Crystal & Space group & Functional & Surface energy [J/m2] \\
\hline
Be₁₅Al₂Si₁₅P₃₂(001) & P4̄, No. 81 & ML-r²SCAN & 1.4 \\